Machine-learning estimates, not calculations

- InPO4 (112) (Cmcm) covered by CsF (100) (Fm-3m): ML-estimated r²SCAN+rVV10 ideal work of separation (W_sep) 0.54 J m-2
- P-6m2 WC(11-20) on P63/mmc NiSb(10-10): ML-estimated r²SCAN+rVV10 ideal work of separation (W_sep) 2.82 J m-2
- La (001) bonded to anti-rutile-type Ti2N (101): ML-estimated r²SCAN+rVV10 (remark: this method has passed no lab check, and failed one on pairs that react) separation work 2.45 J m-2
- Im-3m Na(100) on P63/mmc NiSb(10-11): ML-estimated r²SCAN+rVV10 ideal work of separation (W_sep) 1.26 J m-2
- Sr3GeO (010) (Pnma) covered by HfO2 (001) (P42/nmc): ML-estimated r²SCAN+rVV10 ideal work of separation (W_sep) 1.48 J m-2
- Pm-3m Ti3AlN(100) on Fm-3m ScAs(100): ML-estimated r²SCAN+rVV10 ideal work of separation (W_sep) 1.69 J m-2
- MoO3 (100) (Pnma) covered by V3Sb (100) (Pm-3n): ML-estimated r²SCAN+rVV10 (remark: this method failed a lab check: work of separation) ideal work of separation (W_sep) 2.57 J m-2
- Pm-3m MgAu(100) on Pnma TiSi(110): ML-estimated r²SCAN+rVV10 ideal work of separation (W_sep) 2.16 J m-2
- Gd3BiO3 (100) (C2/m) covered by KNiF3 (100) (Pm-3m): ML-estimated r²SCAN+rVV10 ideal work of separation (W_sep) 0.99 J m-2
- Ru2Si (100) (Pnma) covered by ScSe (100) (Fm-3m): ML-estimated r²SCAN+rVV10 ideal work of separation (W_sep) 3.13 J m-2
- VH2 (111) (Fm-3m) covered by Au (111) (Fm-3m): ML-estimated r²SCAN+rVV10 ideal work of separation (W_sep) 2.4 J m-2
- Ag3PO4 (100) (P-43n) covered by Os (10-10) (P63/mmc): ML-estimated r²SCAN+rVV10 (remark: this method failed a lab check: work of separation) ideal work of separation (W_sep) 2.2 J m-2
- Fm-3m Rh(100) on P63/mmc Re(10-10): ML-estimated r²SCAN+rVV10 ideal work of separation (W_sep) 5.82 J m-2
- BaAgSb (0001) (P63/mmc) covered by PtSi (101) (Pnma): ML-estimated r²SCAN+rVV10 (remark: this method failed a lab check: work of separation) ideal work of separation (W_sep) 0.9 J m-2
- Ti(0001) on VSi2(0001) (C40 structure): ML-estimated r²SCAN+rVV10 (remark: this method has passed no lab check, and failed one on pairs that react) separation work 4.67 J m-2
- MgGeP2 (110) (I-42d) covered by SrTiO3 (110) (Pm-3m): ML-estimated r²SCAN+rVV10 ideal work of separation (W_sep) 1.35 J m-2